Estimated by a model fitted to DFT

1. tetragonal MnPt(101) with a tetragonal CoSn₂(101) overlayer: ML-estimated r2SCAN+rVV10 work of separation 2.37 J/m2
2. P6/mmm LaZn5(10-10) on P-6m2 MoP(10-10): ML-estimated r2SCAN+rVV10 work of separation 2.74 J/m2
3. tetragonal Sr₂Nb₅O₉(001) with an orthorhombic TaB(001) overlayer: ML-estimated r2SCAN+rVV10 work of separation 2.65 J/m2
4. Bi(0001) in contact with YF₃(111): ML-estimated r2SCAN+rVV10 (remark: this method failed a lab check: a work of adhesion's change between two substrates) work of separation 0.28 J/m2
5. rhombohedral B₁₃C₂(011̄2) with a tetragonal TaAs(001) overlayer: ML-estimated r2SCAN+rVV10 work of separation 5.05 J/m2
6. P6/mmm AlB2(0001) on P63/mmc Na3As(10-10): ML-estimated r2SCAN+rVV10 (remark: this method failed a lab check: work of separation) work of separation 0.8 J/m2
7. orthorhombic Ag₂BaSnS₄(100) with an orthorhombic NiGe(001) overlayer: ML-estimated r2SCAN+rVV10 (remark: this method failed a lab check: work of separation) work of separation 0.9 J/m2
8. cubic HoTl(110) with an orthorhombic FeB(001) overlayer: ML-estimated r2SCAN+rVV10 work of separation 3.01 J/m2
9. cubic Cs₂TeCl₆(111) with a hexagonal Ti₅Si₃(0001) overlayer: ML-estimated r2SCAN+rVV10 (remark: this method failed a lab check: work of separation) work of separation 1.64 J/m2
10. Al3Sc(111) on Nb2O5(110) (B-type pentoxide structure): ML-estimated r2SCAN+rVV10 (remark: this method failed a lab check: a work of adhesion's change between two substrates) work of separation 1.63 J/m2
11. tetragonal Nb₅Si₃(110) with a tetragonal In(110) overlayer: ML-estimated r2SCAN+rVV10 work of separation 2.73 J/m2
12. Bi(0001) on HfGeO4(001) (scheelite structure): ML-estimated r2SCAN+rVV10 (remark: this method failed a lab check: a work of adhesion's change between two substrates) work of separation 0.28 J/m2